Estimates for ideal, clean interfaces

| Crystal | Theory | Remark | Work of separation W_sep [J m-2] |
|---|---|---|---|
| film of orthorhombic Y4C5(110) on hexagonal WC(10-11) | surrogate r²SCAN+rVV10 | - | 3.1 |
| P6222 CrSi2(10-10) on I-42m Cu2HgGeS4(110) | surrogate r²SCAN+rVV10 | - | 2.1 |
| film of cubic LuPd(111) on cubic SrMg(110) | surrogate r²SCAN+rVV10 | - | 1.87 |
| film of tetragonal BaCu2O2(112) on trigonal CaMg2As2(10-11) | surrogate r²SCAN+rVV10 | - | 0.94 |
| film of cubic GdSb(100) on hexagonal LaGa2(10-12) | surrogate r²SCAN+rVV10 | - | 1.81 |
| P212121 KAs(010) on P3221 CaIr2P2(0001) | surrogate r²SCAN+rVV10 | - | 0.88 |
| ReB2(11−20) with a La(111) overlayer | surrogate r²SCAN+rVV10 | this method has passed no lab check, and failed one on pairs that react | 3.58 |
| film of hexagonal WS2(0001) on rhombohedral Fe2O3(0001) | surrogate r²SCAN+rVV10 | - | 0.41 |
| film of cubic Ta(110) on rhombohedral KTbS2(0001) | surrogate r²SCAN+rVV10 | this method failed a lab check: work of separation | 0.33 |
| film of tetragonal Cu2ZnSnS4(001) on tetragonal Ba4Sb2O(001) | surrogate r²SCAN+rVV10 | - | 1.34 |
| Fd-3m SrPd2(100) on I-42m Cu2HgGeS4(001) | surrogate r²SCAN+rVV10 | this method failed a lab check: work of separation | 1.93 |
| film of orthorhombic LaCrO3(001) on tetragonal ZnSiAs2(110) | surrogate r²SCAN+rVV10 | - | 1.73 |
| film of tetragonal Bi2O2Te(112) on rhombohedral NaErS2(0001) | surrogate r²SCAN+rVV10 | - | 0.62 |
| film of orthorhombic MoGe2(101) on cubic PtAl(100) | surrogate r²SCAN+rVV10 | - | 2.5 |
| R-3m Bi(01-12) on Fm-3m SnTe(110) | surrogate r²SCAN+rVV10 | this method failed a lab check: work of separation | 0.44 |
| film of cubic K(100) on cubic Bi2Ru2O7(100) | surrogate r²SCAN+rVV10 | - | 2.06 |
| F-43m CuI(110) on P-3m1 Ba3MgNb2O9(10-12) | surrogate r²SCAN+rVV10 | - | 0.55 |
| film of cubic AlP(111)B on cubic RaF2(111) | surrogate r²SCAN+rVV10 | - | 1.03 |
| P-3m1 Sc2C(01-11) on Pn-3m SiC2N4(110) | surrogate r²SCAN+rVV10 | this method failed a lab check: work of separation | 1.18 |
| NaF(110) with a Ca(001) overlayer | surrogate r²SCAN+rVV10 | this method failed a lab check: a work of adhesion's change between two substrates | 0.71 |
| film of tetragonal In(101) on cubic LaBi(100) | surrogate r²SCAN+rVV10 | - | 0.89 |
| film of orthorhombic TaNi3(010) on cubic DyH2(110) | surrogate r²SCAN+rVV10 | - | 2.92 |
| film of cubic Nb(100) on cubic Th(110) | surrogate r²SCAN+rVV10 | - | 3.01 |
| film of cubic Co(111) on hexagonal FeSn(20-21) | surrogate r²SCAN+rVV10 | - | 3.16 |
| P-3m1 Ti2O(0001) on P6/mmm TaB2(10-11) | surrogate r²SCAN+rVV10 | - | 4.65 |
| film of orthorhombic Ca2SnO4(101) on cubic SiC2N4(110) | surrogate r²SCAN+rVV10 | - | 0.52 |
| film of cubic TiC(100) on cubic NiAl(110) | surrogate r²SCAN+rVV10 | - | 2.48 |
| Fm-3m Cu(111) on P212121 BaGeO3(001) | surrogate r²SCAN+rVV10 | this method failed a lab check: work of separation | 0.7 |
| film of rhombohedral SrCN2(01-12) on tetragonal ZnSnP2(110) | surrogate r²SCAN+rVV10 | - | 0.93 |
| film of rhombohedral NiS(11-20) on cubic CuI(100) | surrogate r²SCAN+rVV10 | this method failed a lab check: work of separation | 0.53 |
| film of tetragonal ZrSiSe(001) on tetragonal TiAl(110) | surrogate r²SCAN+rVV10 | - | 1.34 |
| film of rhombohedral RbNdO2(10-14) on monoclinic Cu2SnS3(010) | surrogate r²SCAN+rVV10 | - | 1 |